Surrogate-model predictions

{"compound": "cubic CaF2 (calcium fluoride)", "space_group": "#225", "system": "Ta_i migration, fluorite-type, charge state +1", "method": "estimated r²SCAN", "migration barrier [eV]": 1.68}
{"compound": "tetragonal ZrO2 (zirconia)", "space_group": "#137", "system": "Ge_i migration, tetragonal, charge state 0", "method": "ML-r²SCAN", "migration barrier [eV]": 1.29}
{"compound": "ZrSiO4", "space_group": "I41/amd", "system": "Br migration by the interstitial mechanism, zircon-type, charge -1", "method": "ML-estimated HSE06", "migration barrier [eV]": 0.14}
{"compound": "MgO (magnesium oxide)", "system": "Mg-vacancy-assisted migration of Mg-site As, charge state -1", "method": "ML-predicted r²SCAN", "migration barrier [eV]": 2.55}
{"compound": "monoclinic HfO2 (hafnium oxide)", "space_group": "#14", "system": "Fe_i migration, monoclinic, charge state 0", "method": "ML-predicted r²SCAN", "migration barrier [eV]": 2.33}
{"compound": "AlN (aluminum nitride)", "system": "Sb_i migration, charge state +3", "method": "estimated HSE06", "migration barrier [eV]": 2.01}
{"compound": "trigonal La2O3 (lanthanum oxide)", "space_group": "#164", "system": "Pd_i migration, hexagonal, charge state +2", "method": "ML-estimated HSE06", "migration barrier [eV]": 1.52}
{"compound": "SiC", "space_group": "F-43m", "system": "Ti migration by the vacancy mechanism, 3C, on Si's site, paired with a vacancy of Si, charge +4", "method": "ML-predicted HSE06", "migration barrier [eV]": 4.86}
{"compound": "Au (gold)", "system": "He_i migration", "method": "ML-r²SCAN", "migration barrier [eV]": 0.19}
{"compound": "tetragonal TiO2 (titanium dioxide)", "space_group": "#136", "system": "Ag_i migration, rutile, charge state +3", "method": "ML-estimated r²SCAN", "migration barrier [eV]": 0.79}
{"compound": "ZnSe (zinc selenide)", "system": "Br_i migration, charge state +3", "method": "ML-r²SCAN", "migration barrier [eV]": 1.01}
{"compound": "cubic Sc2O3 (scandium oxide)", "space_group": "#206", "system": "Sn_i migration, bixbyite, charge state +4", "method": "surrogate r²SCAN", "migration barrier [eV]": 2.2}
{"compound": "ZnO (zinc oxide)", "system": "C_i migration, charge state -2", "method": "ML-predicted r²SCAN", "migration barrier [eV]": 1.37}
{"compound": "GaN (gallium nitride)", "system": "B_i migration, charge state -1", "method": "ML-r²SCAN", "migration barrier [eV]": 1.68}
{"compound": "CdTe", "space_group": "F-43m", "system": "Zr migration by the interstitial mechanism, zinc-blende, charge 0", "method": "ML-predicted HSE06", "migration barrier [eV]": 1.14}
{"compound": "ZnTe (zinc telluride)", "system": "Zn-vacancy-assisted migration of Zn-site Sn, charge state -2", "method": "estimated HSE06", "migration barrier [eV]": 1.5}
{"compound": "tetragonal SnO (tin monoxide)", "space_group": "#129", "system": "Br_i migration, tetragonal, charge state +1", "method": "ML-predicted r²SCAN", "migration barrier [eV]": 0.67}
{"compound": "TaN", "space_group": "P-6m2", "system": "Mo migration by the vacancy mechanism, WC-type, on N's site, paired with a vacancy of N", "method": "ML-predicted r²SCAN", "migration barrier [eV]": 4.9}
{"compound": "tetragonal GeO2 (germanium dioxide)", "space_group": "#136", "system": "Cr_i migration, rutile, charge state +2", "method": "estimated r²SCAN", "migration barrier [eV]": 0.95}
{"compound": "GaP (gallium phosphide)", "system": "Sb_i migration, charge state -1", "method": "ML-predicted r²SCAN", "migration barrier [eV]": 0.94}
{"compound": "cubic TaC (tantalum carbide)", "space_group": "#225", "system": "Ta-vacancy-assisted migration of Ta-site In, rock-salt", "method": "surrogate r²SCAN", "migration barrier [eV]": 5.15}
{"compound": "Nb", "space_group": "Im-3m", "system": "Al migration by the vacancy mechanism, bcc, on Nb's site, paired with a vacancy of Nb", "method": "ML-predicted r²SCAN", "migration barrier [eV]": 1}
{"compound": "monoclinic Al2O3 (alumina)", "space_group": "#12", "system": "O-vacancy-assisted migration of O-site Se, θ-phase, charge state +2", "method": "estimated HSE06", "migration barrier [eV]": 2.63}
{"compound": "YOF", "space_group": "R-3m", "system": "Pt migration by the interstitial mechanism, rhombohedral, charge +2", "method": "surrogate HSE06", "migration barrier [eV]": 2.11}